Formula; Method; Remark; Work of separation [J/m²]
Fm-3m CaO(100) on R-3m CuGaO2(01-12); ML-r2SCAN+rVV10; this method failed a lab check; 0.94
orthorhombic SrV2O6(100) grown on cubic BAs(111)A, lattice match 3; ML-r2SCAN+rVV10; this method failed a lab check; 1.11
spinel Mg2GeO4(110) grown on trigonal BaMg2P2(0001); ML-r2SCAN+rVV10; this method failed a lab check; 1.62
hexagonal Ti(10-10) grown on tetragonal ZrO2(001); ML-r2SCAN+rVV10; this method failed a lab check; 3.17
P63/mmc MnBi(10-10) on R-3m BaNiF6(11-20); ML-r2SCAN+rVV10; this method failed a lab check; 1.64
Pm-3m YPd3(100) on Pnma NdRhO3(001); ML-r2SCAN+rVV10; this method failed a lab check; 2.99
CsCl-type ThTe(110) grown on cubic BaSnO3(110); ML-r2SCAN+rVV10; this method failed a lab check; 2.88
Cmc21 Si2N2O(110) on I4/mmm Ca4P2O(001); ML-r2SCAN+rVV10; this method failed a lab check; 1.81